Estimates, from a fitted model

Columns: ML-estimated bulk modulus [gigapascals]; ML-estimated Debye temperature θ_D [K]; ML-estimated mean atomic volume [Å³]
AsNiPO6 = 140 593 10.1
Ge5SeS4 = 38 260 21
tetragonal Mg2CuMoO6 (I4/m) = 100 460 11.4
Ta0.03W0.97B = 370 549 10.3
V2CoWO9 = 90 403 12.7
Ta0.1W0.9B = 360 555 10.4
Hf6O = 130 228 19.4
ErBaO3 = 120 353 16.0